These calculated values have been blurred a little, so none is exact

The vacancy-vacancy pair (v$_\text{O}$–v$_\text{O}$) in monoclinic hafnium oxide (P2$_{1}$/c, #14) was studied in approximate hybrid DFT (HSE06), where its transition level above valence band (+2/+1) equals 3.35 eV.